Neural-network predictions

We ran ML-r2SCAN shifted to the HSE06 gap on AlGdTeO6 (P-31c) and found that its n(589 nm) is 1.87. We ran ML-r2SCAN shifted to the HSE06 gap on KAg3Te2O8 (P-3m1) and found that its n(589 nm) is 1.99.